InSiSe$_{3}$ [P$\bar{3}$1m], F substituting for Se / ML-HSE06 (remark: further charges may be stable) / (0/+) defect level above the top of the valence band: 1.59 eV
MgSr$_{2}$As$_{2}$ [Cmc2$_{1}$], Ba substituting for As / ML-r2SCAN+rVV10 with HSE06 band edges (remark: further charges may be stable) / (0/+) defect level above the top of the valence band: 1.12 eV
aluminum vanadate [P$\bar{1}$], interstitial H / ML-HSE06 (remark: further charges may be stable) / (0/+) defect level above the top of the valence band: 2.75 eV
InCd$_{2}$AgS$_{4}$ [I$\bar{4}$2m], Ru substituting for In / ML-r2SCAN+rVV10 with HSE06 band edges (remark: further charges may be stable) / (0/+) defect level above the top of the valence band: 0.90 eV
aluminum carbide [R$\bar{3}$m], O substituting for C / ML-r2SCAN with HSE06 band edges (remark: further charges may be stable) / (0/+) defect level above the top of the valence band: 2.05 eV
scandium(III) sulfide [P$\bar{1}$], Hf substituting for Sc / ML-r2SCAN with HSE06 band edges (remark: further charges may be stable) / (0/+) defect level above the top of the valence band: 2.22 eV
germanium dioxide [Pbcn], Ta substituting for Ge / ML-HSE06 (remark: further charges may be stable) / (0/+) defect level above the top of the valence band: 3.98 eV
Nb$_{2}$Ca$_{4}$O$_{9}$ [P2$_{1}$/c], C substituting for O / ML-r2SCAN with HSE06 band edges (remark: further charges may be stable) / (0/+) defect level above the top of the valence band: 3.31 eV